| compound | symmetry | system | functional | remark | result |
|---|---|---|---|---|---|
| Zr3O3N2 | Cmc21 | - | ML-r²SCAN | - | total (electronic + ionic) dielectric constant 18.7 |
| At₂BiLaO₂ | P4mm | - | ML-r2SCAN+D4 | - | ΔEf -1.96 eV per atom |
| HfZr2Zn9O15 | Pca21 | neutral Zn vacancy, Zn-rich | ML-r²SCAN | - | E_form 5.67 eV |
| ordered Mg₀.₅Zn₀.₂₅Hg₀.₂₅Te | P2₁/m | - | ML-HSE | - | estimated electronic band gap 1.88 eV |
| CaNb2O4 | Pbcm | N on O's site | ML-r2SCAN with HSE06 band edges | further charges may be stable | trap level Et − Ev (0/-1) 0.05 eV |
| ordered AgIn₁.₅Al₀.₅ | P3m1 | - | ML-r²SCAN | - | estimated electronic band gap 0.00 eV |
| AgF₁₆Na₃Zn₄ | P1̄ | - | ML-r²SCAN | - | high-frequency dielectric constant 3.41 |
| Co₃Ga₂Y | P6/mmm | (202̄1)-oriented surface | ML-r²SCAN | - | workfunction 4.04 eV |
| Al₁₀As₁₉Ga₇In₂ | P2/c | temperature: 300 | ML-r2SCAN+rVV10 | - | isotopically pure average lattice thermal conductivity at room temperature (r2SCAN, BTE) 16.8 W/m-K |
| C₉H₁₀CoO₉ | P1̄ | - | ML-r²SCAN | - | modulus of rigidity (G) 14.3 GPa |
| CuIn₂Rh | Cmme | (010)-oriented surface | ML-r2SCAN+rVV10 | - | workfunction 4.44 eV |
| amorphous Co65Zr27Sr8 oxynitride with 29% N | - | - | ML-r2SCAN with HSE06's shift | a learned potential made the glass; this method failed a lab check | estimated Tauc bandgap Eg 3.22 eV |
| hafnium lutetium zirconium oxide glass (Lu/(Hf+Lu+Zr) = 0.36, Zr/(Hf+Lu+Zr) = 0.08) | - | - | ML-r2SCAN+rVV10 | a learned potential made the glass | Young modulus 138 GPa |
| Si-Te glass (43 at.% Te, balance Si) | - | - | ML-r2SCAN+rVV10 | a learned potential made the glass | Young modulus 35.2 GPa |
| Ba₂Ge₃O₁₈SrTe₃ | C2 | (311̄)-oriented surface | ML-r2SCAN+rVV10 | - | IP 6.74 eV |
| BeGeS₆Sc₂ | P2₁/c | Al_Be | ML-r2SCAN with HSE06 band edges | further charges may be stable | trap level Et − Ev (+1/0) 2.36 eV |
| In₀.₁₈₇₅Al₀.₁₂₅Ga₀.₆₈₇₅As₀.₇₅P₀.₂₅/Si₁₋ₓGeₓ (x = 0.40625) heterojunction, strained to Si₀.₉₃₇₅Ge₀.₀₆₂₅ (001) | - | - | ML-HSE06 + SOC | this method failed a lab check | band offset CBM(Si₀.₅₉₃₇₅Ge₀.₄₀₆₂₅) − CBM(In₀.₁₈₇₅Al₀.₁₂₅Ga₀.₆₈₇₅As₀.₇₅P₀.₂₅) -0.20 eV |
| La9Ga2Cu4Au9 | Cmcm | - | ML-r²SCAN | - | modulus of rigidity (G) 19.1 GPa |
| Be₆O₉Zn₂ | R3̄ | (101̄4)-oriented surface | ML-r²SCAN | - | surface energy per unit area 1.02 J m⁻² |
| LiNbO₄Zn | P4₃22 | (001)-oriented surface | ML-r²SCAN | - | IP 6.69 eV |
| Er₃FO₁₀Si₃ | P2₁/c | - | ML-HSE | - | high-frequency dielectric constant 2.94 |
| InSb/In0.375Al0.625As0.8125Sb0.1875 on In0.625Al0.375As(001) | - | - | ML-HSE06 + SOC | this method failed a lab check | band offset VBM(InSb) − VBM(In₀.₃₇₅Al₀.₆₂₅As₀.₈₁₂₅Sb₀.₁₈₇₅) 1.20 eV |
| Ba₃Mo₇N₂₄TiZr₈ | P6₃/mmc | - | ML-r²SCAN | - | bulk elastic modulus 178 GPa |
| ZnₓCd₁₋ₓSe (x = 0.375)/aluminum antimonide heterojunction, strained to GaSb (001) | - | - | ML-HSE06 + SOC | this method failed a lab check | band offset VBM(Zn₀.₃₇₅Cd₀.₆₂₅Se) − VBM(AlSb) -1.07 eV |